Surrogate-model predictions (not simulated directly):

formula, space group, case, method, remark, result
Cd2Cs2O7Si2, P-31m, (10-10) facet, ML-r2SCAN+rVV10, -, ionization potential 4.08 eV
PSc2Te2, R-3m, "neutral P vacancy defect, P-rich", ML-r2SCAN+rVV10, -, formation energy 2.47 eV
Mo-terminated MoB2(0001)–Ru(0001) interface, -, -, ML-r2SCAN+rVV10, this method failed a lab check, work of separation 5.71 J/m²
AcGaLaN3, C2/c, -, ML-HSE06, -, estimated band gap 2.63 eV
AsCaSc, Cm, -, ML-r2SCAN+rVV10, -, estimated band gap 0.00 eV
P-3m1 MgBe2N2(0001) on Fm-3m KF(100), -, -, ML-r2SCAN+rVV10, this method failed a lab check, work of separation 0.38 J/m²
Sb2PtGe, P4/mmm, -, ML-HSE06, -, estimated band gap 0.00 eV
CaNi2P2, P4/nmm, -, "ML-r2SCAN, quasi-harmonic to first order", -, mean linear thermal expansion at 300 K by r2SCAN 14.5 10⁻⁶/K
"Pb3Pt/a-ZrO2 interface, interfacial oxygen 2 nm⁻²", -, -, ML-r2SCAN, a learned potential made the glass; this method failed a lab check, effective work function 4.47 eV
trigonal SiO2(10-10) deposited on tetragonal Ba3SiO5(001), -, -, ML-r2SCAN+rVV10 with HSE06 band edges, -, valence offset (film less substrate) -3.93 eV
ML SnO on a NbN(100) electrode, -, -, ML-r2SCAN+rVV10, -, unrelaxed work of separation 1.16 J/m²
"InGaN (In content 25%)/AlGaN (Al content 18.75%) interface, strained to Al0.5Ga0.5N (10−10)", -, -, ML-HSE06 with spin–orbit coupling, this method failed a lab check, electron barrier from the first layer into the second 0.85 eV